Predictions of a model fitted to DFT for real and hypothetical materials (not simulated directly).

Compound, Space group, System, Functional, r²SCAN ΔE_ads(H) [eV]
BaLaIr, P3̄m1, (0001) facet, ML-r²SCAN, -0.6